Machine-learning estimates, not calculations

| formula | theory | remark | result |
|---|---|---|---|
| C49 ZrSi2(021)/NaCl-type PaN(100) interface | estimated r2SCAN+rVV10 | - | separation work 2.06 J/m² |
| hexagonal CaIn2P2(10-12)/cubic PbTiO3(100) interface | estimated r2SCAN+rVV10 | - | separation work 1.01 J/m² |
| CuPd(110) bonded to In2O3(0001) (corundum type) | estimated r2SCAN+rVV10 | this method failed a lab check: a work of adhesion's change between two substrates | ideal work of separation (W_sep) 1.58 J/m² |
| t-ZrO2(101)/tetragonal CuGaSe2(101) interface | estimated r2SCAN+rVV10 | - | separation work 0.62 J/m² |
| hexagonal NiAs(10-11)/monoclinic Gd3BiO3(20-1) interface | estimated r2SCAN+rVV10 | this method failed a lab check: work of separation | separation work 2.05 J/m² |
| hexagonal Tm(10-11)/ε-Cu15Si4(110) interface | estimated r2SCAN+rVV10 | - | separation work 3.34 J/m² |
| CdI2-type PdTe2(0001)/hexagonal Co(10-10) interface | estimated r2SCAN+rVV10 | - | separation work 2.06 J/m² |
| orthorhombic Si2N2O(010)/rhombohedral CaCO3(0001) interface | estimated r2SCAN+rVV10 | - | separation work 1.65 J/m² |
| face-centered cubic Al(100)/orthorhombic Ru5Si3(010) interface | estimated r2SCAN+rVV10 | - | separation work 3.71 J/m² |
| C15 PrPt2(111)/hexagonal Hf(0001) interface | estimated r2SCAN+rVV10 | - | separation work 3.7 J/m² |
| hexagonal Tm(0001)/hexagonal NdGa2(10-11) interface | estimated r2SCAN+rVV10 | - | separation work 2.58 J/m² |
| Cmce Ga(100) on Fd-3m YRh2(111) | estimated r2SCAN+rVV10 | - | separation work 3.26 J/m² |
| tetragonal Bi2O2Se(112)/high-temperature BaGeO3(001) interface | estimated r2SCAN+rVV10 | - | separation work 0.79 J/m² |
| Pa-3 PdSb2(110) on Fd-3m LaRu2(110) | estimated r2SCAN+rVV10 | - | separation work 2.77 J/m² |
| hexagonal close-packed Os(0001)/wurtz-stannite AgCd2GaS4(100) interface | estimated r2SCAN+rVV10 | this method failed a lab check: work of separation | separation work 1.75 J/m² |
| cubic YH2(110)/orthorhombic Sr3GeO(100) interface | estimated r2SCAN+rVV10 | this method failed a lab check: work of separation | separation work 1.11 J/m² |